Machine-learning estimates, not calculations

We ran ML-r²SCAN+rVV10 on Rh(111) (Fm-3m) grown on InS(010) (Pnnm) (remark: this method failed a lab check: work of separation) and found that its work of separation W_sep is 2.6 J m-2. When ZrTe2(0001) (P-3m1) grown on ThRh3(100) (Pm-3m) is calculated with ML-r²SCAN+rVV10, the work of separation W_sep is 2 J m-2. When Bi2Te2Se(0001) (R-3m) grown on Li2CeP2(10-11) (P-3m1) is calculated with ML-r²SCAN+rVV10, the work of separation W_sep is 0.4 J m-2. When Be(0001) in contact with rutile-type OsO2(110) is calculated with ML-r²SCAN+rVV10 (remark: this method has passed no lab check, and failed one on pairs that react), the work of separation W_sep is 3.2 J m-2.